ML-r2SCAN+rVV10 with HSE06 band edges predicts that the Os(101̄0)/1L InSe contact (remark: this method failed a lab check) has an electron barrier of 1.02 eV.
ML-r2SCAN+rVV10 with HSE06 band edges gives the HfSiS/1L MoSSe (S side down) contact (remark: this method failed a lab check) an electron barrier of 0.48 eV.
ML-r2SCAN+rVV10 with HSE06 band edges predicts that the Mg(101̄0)/1L ZrS₂ contact (remark: this method failed a lab check) has an electron barrier of 0.33 eV.
ML-r2SCAN+rVV10 with HSE06 band edges predicts that the Pb(100)/1L GaTe contact (remark: this method failed a lab check) has an electron barrier of 0.49 eV.
ML-r2SCAN+rVV10 with HSE06 band edges gives monolayer HfSe2 on Ru(10-10) (remark: this method failed a lab check) an electron barrier of 0.32 eV.
ML-r2SCAN+rVV10 with HSE06 band edges predicts that the Bi(011̄2)/1L GaS contact (remark: this method failed a lab check) has an electron barrier of 0.62 eV.
ML-r2SCAN+rVV10 with HSE06 band edges gives the Ni(111)/1L SnS₂ contact (remark: this method failed a lab check) an electron barrier of 0.33 eV.
ML-r2SCAN+rVV10 with HSE06 band edges gives the graphite/1L GaS contact (remark: this method failed a lab check) an electron barrier of 0.99 eV.